{"formula": "CoSi2(111)/PdSe2 monolayer junction", "xc": "ML-r²SCAN+rVV10", "work of adhesion W_adh for rigid separation [J/m²]": 2.07}
{"formula": "monolayer SnO on Rh(100)", "xc": "ML-r²SCAN+rVV10", "work of adhesion W_adh for rigid separation [J/m²]": 2.68}
{"formula": "PdTe2/ZrSe2 monolayer junction", "xc": "ML-r²SCAN+rVV10", "work of adhesion W_adh for rigid separation [J/m²]": 0.27}
{"formula": "Re(10-10)/PtS2 monolayer junction", "xc": "ML-r²SCAN+rVV10", "work of adhesion W_adh for rigid separation [J/m²]": 4.49}
{"formula": "NiTe2/PtSe2 monolayer junction", "xc": "ML-r²SCAN+rVV10", "work of adhesion W_adh for rigid separation [J/m²]": 0.32}
{"formula": "In(101)/h-BN monolayer junction", "xc": "ML-r²SCAN+rVV10", "work of adhesion W_adh for rigid separation [J/m²]": 0.30}
{"formula": "Al(110)/SnSe monolayer junction", "xc": "ML-r²SCAN+rVV10", "work of adhesion W_adh for rigid separation [J/m²]": 1.04}
{"formula": "Td-WTe2/h-BN monolayer junction", "xc": "ML-r²SCAN+rVV10", "work of adhesion W_adh for rigid separation [J/m²]": 0.25}
{"formula": "V(110)/phosphorene monolayer junction", "xc": "ML-r²SCAN+rVV10", "work of adhesion W_adh for rigid separation [J/m²]": 5.73}
{"formula": "monolayer MoSSe (S side down) on TiC(100)", "xc": "ML-r²SCAN+rVV10", "work of adhesion W_adh for rigid separation [J/m²]": 0.48}
{"formula": "Ga(010)/SnS monolayer junction", "xc": "ML-r²SCAN+rVV10", "work of adhesion W_adh for rigid separation [J/m²]": 0.96}
{"formula": "Pt(111)/GeSe monolayer junction", "xc": "ML-r²SCAN+rVV10", "work of adhesion W_adh for rigid separation [J/m²]": 2.17}
{"formula": "monolayer h-BN on IrO2(110)", "xc": "ML-r²SCAN+rVV10", "work of adhesion W_adh for rigid separation [J/m²]": 0.70}
{"formula": "monolayer PbI2 on Zn(0001)", "xc": "ML-r²SCAN+rVV10", "work of adhesion W_adh for rigid separation [J/m²]": 0.26}
{"formula": "TaSe2/MoTe2 monolayer junction", "xc": "ML-r²SCAN+rVV10", "work of adhesion W_adh for rigid separation [J/m²]": 0.34}
{"formula": "monolayer MoSSe (S side down) on Al(110)", "xc": "ML-r²SCAN+rVV10", "work of adhesion W_adh for rigid separation [J/m²]": 0.75}
{"formula": "Pt3Sn(111)/α-In2Se3 monolayer (tetrahedral In down) junction", "xc": "ML-r²SCAN+rVV10", "work of adhesion W_adh for rigid separation [J/m²]": 0.49}
{"formula": "Pd(111)/h-BN monolayer junction", "xc": "ML-r²SCAN+rVV10", "work of adhesion W_adh for rigid separation [J/m²]": 0.54}
{"formula": "monolayer ZrSe3 on Pt(111)", "xc": "ML-r²SCAN+rVV10", "work of adhesion W_adh for rigid separation [J/m²]": 1.73}
{"formula": "Cu(111)/GaS monolayer junction", "xc": "ML-r²SCAN+rVV10", "work of adhesion W_adh for rigid separation [J/m²]": 0.61}
{"formula": "TiC(100)/SnS monolayer junction", "xc": "ML-r²SCAN+rVV10", "work of adhesion W_adh for rigid separation [J/m²]": 0.70}
{"formula": "Ni(111)/ZrSe2 monolayer junction", "xc": "ML-r²SCAN+rVV10", "work of adhesion W_adh for rigid separation [J/m²]": 1.33}
{"formula": "NiTe2/WSe2 monolayer junction", "xc": "ML-r²SCAN+rVV10", "work of adhesion W_adh for rigid separation [J/m²]": 0.30}
{"formula": "monolayer ZrSe2 on Mg(10-10)", "xc": "ML-r²SCAN+rVV10", "work of adhesion W_adh for rigid separation [J/m²]": 0.80}